# Machine-learning estimates for known or invented materials (not simulated directly)

At the ML-r2SCAN meta-GGA level, Sr5Ag3 intermetallic in I4/mcm, no. 140 shows a states at Fermi level with spin-orbit coupling of 0.64 per eV per atom.
According to ML-r2SCAN meta-GGA, TlSeSiN in Pbcm, no. 57 has an electron Frohlich coupling of 1.7.
According to ML-r2SCAN meta-GGA, Mg6Cu3Si3Rh4 in R3m has a permittivity at 633 nm (ε1) of -5.
According to ML-r2SCAN+rVV10, C6H6PbO6AsZn in P21/m has a hydrostatic bulk modulus of 26 GPa.
According to ML-r2SCAN+rVV10, Na3Lu3I4Br8 in R3, no. 146 has a distance to the next conduction band of 0.0 eV.
At the ML-HSE06 hybrid DFT level, In2AlAsS3 in Cm shows a predicted band gap with spin-orbit coupling of 1.6 eV.
According to ML-r2SCAN meta-GGA, SrZn2 intermetallic in C2/m, no. 12 has an interband ε2 (1 eV) of 35.
At the ML-r2SCAN meta-GGA level, Ga2WO4(SeO3)2 in Pnma, no. 62 shows a r2SCAN gap without the coupling of 3.9 eV.
At the ML-r2SCAN+rVV10 level, CoRhBi4 intermetallic in P2/m, no. 10 shows an interband ε2 (0.5 eV) of 41.
According to ML-r2SCAN meta-GGA, PmUSn3 in Cmmm has an interband ε2 (1 eV) of 34.
At the ML-r2SCAN meta-GGA level, barium arsenide (BaAs10) in Cmc2_1, no. 36 shows an ionic permittivity of 3.6.
At the ML-r2SCAN meta-GGA level, TaPd3 in Cmcm shows a sunlight absorbed by an opaque piece of 45 %.